Machine-learning estimates, not calculations

| compound | functional | remark | work of separation (WoS) [J/m^2] |
|---|---|---|---|
| PdCu3(111)/HfB2(0001) | estimated r2SCAN+rVV10 | - | 4.68 |
| PrB6(111)/NbO(100) | estimated r2SCAN+rVV10 | - | 2.91 |
| TiGa3(101)/Mo2C(111) | estimated r2SCAN+rVV10 | - | 4.01 |
| LiB3O5(100)/CaCN2(01-12) | estimated r2SCAN+rVV10 | - | 1.06 |
| I41/amd Mo2N(101) on P4/nmm LaCuOS(101) | estimated r2SCAN+rVV10 | this method failed a lab check: work of separation | 2.28 |
| SrHg(111)/SrPd5(0001) | estimated r2SCAN+rVV10 | - | 3.49 |
| PtTe(0001)/Ti6O(10-10) | estimated r2SCAN+rVV10 | - | 2.74 |
| R-3c AlF3(10-14) on Fm-3m PbTe(100) | estimated r2SCAN+rVV10 | - | 0.34 |
| ZrW2(110)/Y2C(0001) | estimated r2SCAN+rVV10 | - | 2.75 |
| CuTe(001)/ScSi(010) | estimated r2SCAN+rVV10 | - | 1.24 |
| Y2BiO2(101)/trigonal La2O3(0001) | estimated r2SCAN+rVV10 | this method failed a lab check: work of separation | 1.25 |
| Ibam SiSe2(010) on I4/mmm Ba3In2O6(001) | estimated r2SCAN+rVV10 | - | 0.25 |
| I4/mmm VNi3(001) on Fm-3m Al(100) | estimated r2SCAN+rVV10 | - | 4.46 |
| Ti2AlC(0001)/zinc-blende BN(110) | estimated r2SCAN+rVV10 | this method failed a lab check: work of separation | 3.76 |
| SrWO4(101)/SrMg2As2(10-11) | estimated r2SCAN+rVV10 | - | 0.63 |
| MgCl2(0001)/BeP2(11-1) | estimated r2SCAN+rVV10 | - | 0.22 |
| I4/mmm KAgO(101) on Pnnm FeSe2(010) | estimated r2SCAN+rVV10 | - | 0.43 |
| I-42m Cu2CdSiTe4(001) on P42/ncm AuBr(001) | estimated r2SCAN+rVV10 | - | 0.34 |
| FeAl6(111)/Au(110) | estimated r2SCAN+rVV10 | - | 2.86 |
| Fe2B(001)/BeS(100) | estimated r2SCAN+rVV10 | this method failed a lab check: work of separation | 2.01 |
| hexagonal Si3N4(10-10)/NaCl(110) | estimated r2SCAN+rVV10 | - | 0.76 |
| In(101)/NbO(100) | estimated r2SCAN+rVV10 | - | 2.43 |
| Ti2AlN(0001)/YZn(100) | estimated r2SCAN+rVV10 | - | 3.7 |
| β-Co(111)/Sn(110) | estimated r2SCAN+rVV10 | - | 2.52 |
| PaAs2(001)/Cu2ZnSnS4(100) | estimated r2SCAN+rVV10 | this method failed a lab check: work of separation | 0.98 |
| Bi(0001)/Ta2N(0001) | estimated r2SCAN+rVV10 | - | 1.61 |
| tetragonal PbTiO3(100)/Bi4Te3(10-11) | estimated r2SCAN+rVV10 | - | 0.31 |
| P6/mmm YCu5(10-10) on P63mc ZnO(11-20) | estimated r2SCAN+rVV10 | this method failed a lab check: work of separation | 2.41 |
| Na2O(111)/KDyS2(0001) | estimated r2SCAN+rVV10 | - | 0.6 |
| In(110)/RuAl(100) | estimated r2SCAN+rVV10 | - | 4.2 |
| Pbca PdSe2(001) on I4/mmm Ba2ZnN2(001) | estimated r2SCAN+rVV10 | - | 1 |
| W5Si3(100)/V(100) | estimated r2SCAN+rVV10 | - | 3.9 |